None of the values below was calculated or measured; each is a machine-learned estimate of what the named method would yield. Some random noise has been added.

Within ML-estimated HSE06, the binding energy (positive if they attract) (between neutral defects) for the niobium–sodium complex (Nb_i–Na_i) in zinc telluride (ZnTe) comes to about 0.83 eV.
Modelling interstitial N next to interstitial Zr in diamond cubic Si (Fd-3m) with ML-estimated HSE06, one finds that the association energy for neutral pair from neutral constituents (isolated defects minus complex) is 2.08 eV.
The ML-estimated r2SCAN number for the segregation energy (negative when the best interface site is more stable than a site inside the semiconductor) of the lithium interstitial at the Cu3Se2/silicon (110) interface (remark: an idealized interface) is -1.5 eV.
ML-estimated HSE06 | the Cl–H complex (Cl_i–H_i) in cassiterite (SnO2) | binding energy (positive if they attract) (between neutral defects) | 2.31 eV
The pairwise binding energy that ML-estimated HSE06 assigns to the first-neighbour pair formed by gold substituting for Mo and oxygen at a site normally held by Se in ML molybdenum diselenide (remark: all defects neutral) is about 0.71 eV.
